Surrogate-model predictions (not first-principles results).

We ran ML-r2SCAN+rVV10 on tetragonal MnSnBi2 (I-42d) and found that its magnetic moment per atom is 0.146 μB/atom.

We ran ML-r²SCAN on tetragonal ThOsPO (P4/nmm) and found that its imaginary part of the interband dielectric function at 1.5 eV is 6.7.

We ran ML-r2SCAN+rVV10 on amorphous Ge22In34Se44 (remark: a learned potential made the glass) and found that its average coordination number is 3.5.

We ran ML-r2SCAN+rVV10 on orthorhombic KNaF2 (Cmcm) and found that its energy of zero-point lattice vibrations is 37.1 meV per atom.